Estimates for ideal, clean interfaces

trigonal ZrTe$_{2}$ (0001)/cubic NdPdBi (100) interface; estimated r2SCAN+rVV10 (remark: this method failed a lab check: work of separation); W$_{sep}$: 0.8 J/m^2
Os(0001) on PtSi(111) (MnP structure); estimated r2SCAN+rVV10 (remark: this method has passed no lab check, and failed one on pairs that react); W$_{sep}$: 3.8 J/m^2
orthorhombic BaZnOS (010)/monoclinic Y$_{2}$SiO$_{5}$ (11$\bar{1}$) interface; estimated r2SCAN+rVV10; W$_{sep}$: 0.7 J/m^2
cubic Fe (110)/tetragonal TiH$_{2}$ (101) interface; estimated r2SCAN+rVV10; W$_{sep}$: 3.7 J/m^2